Bi2WO6 (I41/acd), neutral Bi vacancy, Bi-rich by ML-r²SCAN -> E_form 6.09 eV
Ba₂CuTe₃ (P4̄m2), neutral V_Ba, Ba-rich by ML-r²SCAN -> E_form 5.73 eV